Surrogate-model predictions

GaN, Be_i-Hf_Ga complex by ML-HSE -> complex binding energy (positive if bound) for Fermi energy at the conduction band edge -0.18 eV
2H-WS2, Si_S-Se_S complex by ML-estimated HSE (remark: shallow levels aren't counted) -> (-/0) thermodynamic transition level above the valence band edge 0.77 eV
SiC (P63mc), Cr migration by the interstitial mechanism, 4H, charge +2 by estimated r²SCAN -> migration barrier 3.17 eV
MgO (Fm-3m), B on Mg's site next to Ni on Mg's site by ML-estimated HSE (remark: shallow levels aren't counted) -> (2-/-) thermodynamic transition level above the valence band edge 6.31 eV
rutile (TiO2), Na_i-Te_O complex by estimated HSE (remark: shallow levels aren't counted) -> (5+/7+) thermodynamic transition level above the valence band edge 0.76 eV
2H-MoS2, Na_Mo-Al_Mo complex by surrogate HSE -> complex binding energy (positive if bound) for Al_Mo^- + Na_Mo^- + h⁺ -> (Al_Mo–Na_Mo)^- 1.05 eV
α-Al2O3 (R-3c, rhombohedral), Ti_Al-Mn_Al complex by surrogate HSE -> complex binding energy (positive if bound) for Mn_Al^0 + Ti_Al^+ -> (Mn_Al–Ti_Al)^+ 0.25 eV
cuprite Cu2O, Nb_Cu-Mg_Cu complex by surrogate HSE -> complex binding energy (positive if bound) for Mg_Cu^+ + Nb_Cu^+ -> (Mg_Cu–Nb_Cu)^2+ -0.15 eV
cubic diamond (C), Mn_i-Mg_C complex by ML-estimated HSE (remark: shallow levels aren't counted) -> (+/2+) thermodynamic transition level above the valence band edge 0.99 eV
ZrO2 (P21/c), C migration by the vacancy mechanism, monoclinic, on O's site, paired with a vacancy of O, charge -2 by surrogate r²SCAN -> migration barrier 2.93 eV
cubic Y2O3 (Ia-3, cubic), Zn_Y-Si_Y complex by ML-HSE -> complex binding energy (positive if bound) for neutral pair from neutral constituents 4.7 eV
m-HfO2, Re_Hf-Ba_Hf complex by estimated HSE (remark: shallow levels aren't counted) -> (4-/3-) thermodynamic transition level above the valence band edge 5.61 eV
sinoite (Si2N2O), Sn_Si-Al_Si complex by estimated HSE (remark: shallow levels aren't counted) -> (-/0) thermodynamic transition level above the valence band edge 0.93 eV
HfZrO4 (Pc), Br on O's site next to Sb on Hf's site, an ordered alloy by ML-HSE -> complex binding energy (positive if bound) for Br_O^+ + Sb_Hf^+ -> (Br_O–Sb_Hf)^2+ 0.11 eV
bixbyite In2O3 (Ia-3, cubic), interstitial As diffusion, 1+ charge state by ML-HSE -> migration barrier 1.09 eV
GaAs, Se_As-Li_Ga complex by ML-HSE (remark: shallow levels aren't counted) -> (-/0) thermodynamic transition level below the conduction band edge 1.31 eV